Estimates, from a fitted model

# ML-estimated enthalpy of formation [eV/at.]; ML-estimated thermal conductivity k [W m⁻¹ K⁻¹]
CsSiSN -1.2 1.87
BaBi -1.0 3.83
Zr₅P₃ -1.3 6.0
Y8O9 (R-3m) -3.3 26.4
KB8 (Fddd) -0.12 36.8
SmAsS₄ -1.0 1.72
Li₃FeO₃ -2.0 5.1
BaSi2Cu2 -0.34 34.2